Neural-network predictions (not first-principles results).

SrRuO3 (010) deposited on LaCu2 (10-11) was studied in ML-r²SCAN+rVV10 (remark: this method failed a lab check), where its work of separation equals 4.4 J/m². Within ML-r2SCAN meta-GGA, LaAu12Al6 [R-3m, no. 166] is found to have a phonon-limited resistivity at 300 K of 33 μΩ cm. the WSi2 (110)/ML Sb2Te3 junction was studied in ML-r²SCAN+rVV10, where its unrelaxed work of separation equals 1.4 J/m². Within ML-r2SCAN meta-GGA, MgZrSn [Pnma, no. 62] is found to have a formation energy of -0.4 eV/atom. Within ML-r2SCAN meta-GGA, Sr2GaAsN [P2_1/m, no. 11] is found to have a bulk modulus of 51 GPa. Within ML-r2SCAN meta-GGA, Hf4Ti4MnCoSn6 [P4/mmm, no. 123] is found to have a shear modulus of 61 GPa. BiCdTe [R-3m, no. 166] was studied in ML-HSE06 hybrid DFT, where its predicted band gap equals 0.1 eV. lanthanum orthoantimonate [P2/c, no. 13] was studied in ML-r2SCAN meta-GGA (remark: without LO-TO splitting), where its highest zone-center phonon frequency equals 726 cm-1.